Throughout this document, values are a machine-learned model's estimates of what the named functional would produce, not calculations or measurements. Some random noise has been added.

What does surrogate r2SCAN+rVV10 give for the relaxed adhesion energy (work per area to split the interface, minimized over which surface keeps the impurity) of Ag(111) on Ti-terminated Ti5Si3(10-11) with 1.2e15 atoms/cm² of H between them (remark: this method has passed no lab check, and failed one on pairs that react)? 1.4 J/m².
Property: relaxed separation work (lower of the values for leaving the impurity on the film or on the substrate); system: Ag(111) on Mo-terminated Mo3Si(001) with 1.1e15 atoms/cm² of Cl trapped beneath the film (remark: this method has passed no lab check, and failed one on pairs that react); surrogate r2SCAN+rVV10 value: 0.77 J/m².
For a film of Cu(111) on TeO2(101) with an amount of B equivalent to 2/3 ML at the interface (remark: this method failed a lab check: a work of adhesion's change between two substrates), we find the surrogate r2SCAN+rVV10 relaxed film-substrate work of separation to be 1.99 J/m².
The surrogate r²SCAN result for the film-substrate work of separation (including relaxation, with the impurity remaining on the surface where it is more stable) of the Pt(001)/LiTaO3(10-10) junction incorporating 3/4 ML of Cl (remark: not checked against measurements) is 0.1 J/m².
Surrogate r²SCAN predicts the relaxed separation work (lower of the values for leaving the impurity on the film or on the substrate) for Au(001) in contact with CoSi(110) across an interface containing Mg at 9.8 atoms per nm² (remark: not checked against measurements) to be 2.08 J/m².
Within surrogate r2SCAN+rVV10, the work of separation for Tl(0001) in contact with MgB2(10-11) across an interface containing 8.7e14 Mg atoms per square centimetre (remark: this method has passed no lab check, and failed one on pairs that react) comes to 0.9 J/m².
Estimated relaxed separation energy per unit area for CuAu(101) on YOF(0001) with F at a coverage of 1/4 ML between them (remark: not checked against measurements) (surrogate r²SCAN): about 0.4 J/m².
The surrogate r2SCAN+rVV10 functional places the interfacial work of separation for an overlayer of Rh(111) on Sr-terminated SrHfO3(101) with B impurities at 1.3e15 cm⁻² at the buried interface (remark: this method failed a lab check: a work of adhesion's change between two substrates) at 2.29 J/m².
Using surrogate r²SCAN, we find that the relaxed work of separation (cost per unit area of detaching the film, with the impurity on the more favourable face) for Y(0001) deposited over P impurities at 7.5e14 cm⁻² on HfC(001) (remark: not checked against measurements) is 1.58 J/m².
What does surrogate r²SCAN give for the work of adhesion (energy per area to part the interface into relaxed surfaces, leaving the impurity where the energy is lower) of the AgMg(110)/IrO2(100) junction incorporating H impurities at 9.4e14 cm⁻² (remark: not checked against measurements)? 2.3 J/m².
Evaluating the work of separation after relaxation for Cu(111) on Sc-terminated ScB2(0001) with 6.5 Ti atoms per square nanometre between them (remark: this method has passed no lab check, and failed one on pairs that react) with surrogate r2SCAN+rVV10 gives 3.5 J/m².
For the Pb(001)/B-terminated NbB2(0001) stack with a sheet density of 1.1e15 H atoms per cm² between the layers (remark: not checked against measurements), we find the surrogate r²SCAN relaxed film-substrate work of separation to be 0.0 J/m².
We report the surrogate r²SCAN relaxed film-substrate work of separation for the Sn(100)/Si-terminated Ti3SiC2(0001) stack with Cl impurities at 4.1e14 cm⁻² between the layers (remark: not checked against measurements) as about 0.1 J/m².
Modelling the Rh(001)/MgGa2O4(001) junction incorporating Al at a coverage of 0.40 ML (remark: not checked against measurements) with surrogate r²SCAN, one finds that the relaxed separation work is 1.9 J/m².
In the case of the Sr(001)/Ti-terminated Ti5Si3(0001) interface after the addition of 1.1e15 O atoms per square centimetre (remark: this method has passed no lab check, and failed one on pairs that react), the separation energy per unit area (after relaxation, impurity kept on the side that minimizes the energy) from surrogate r2SCAN+rVV10 is 3.21 J/m².
The value we adopt for the surrogate r²SCAN relaxed film-substrate work of separation of the Au(001)/Hf-terminated SrHfO3(101) junction incorporating an amount of Cr equivalent to 1.00 ML (remark: not checked against measurements) is about 1.1 J/m².
For the Cu(001)/Pd2Si(11-21) junction incorporating O at 2.8 atoms per nm² (remark: not checked against measurements), surrogate r²SCAN gives the separation energy per unit area (after relaxation, impurity kept on the side that minimizes the energy) as about 2.10 J/m².
